According to ML-r2SCAN meta-GGA, OsAs4 [C2/m] has a m_e* of 0.3 m_e. According to ML-HSE06 with spin-orbit coupling where it matters, over all directions, Be4Te3S [P2_1] (carriers: both) has a m_e* of 0.4 m_e. According to ML-r2SCAN meta-GGA, InLi4SbO6 [C2] has a m_e* of 0.5 m_e. According to ML-r2SCAN+rVV10, C10H10F4N3TaO [Cc] has a m_e* of 7 m_e. At the ML-r2SCAN+rVV10 level, Ge16H16P2O3 [P-1] shows a m_e* of 1.1 m_e. At the ML-r2SCAN+rVV10 level, Bi2CeLi2Na [P-3m1] shows a m_e* of 1.1 m_e. At the ML-r2SCAN meta-GGA level, Ga4InAl12Sb17 [P-43m] shows a m_e* of 0.16 m_e. According to ML-r2SCAN meta-GGA, AuInSiTe4 [C2] has a m_e* of 0.4 m_e. At the ML-r2SCAN+rVV10 level, C9H8N4 [C2] shows a m_e* of 5 m_e. At the ML-r2SCAN+rVV10 level, LaCu3O2(SeO3)2Br [Pmmn] shows a m_e* of 2.4 m_e. According to ML-r2SCAN+U, PuCaO4 [R-3m] has a m_e* of 3 m_e. According to ML-r2SCAN+rVV10, RbNaS2 [P21] has a m_e* of 0.7 m_e.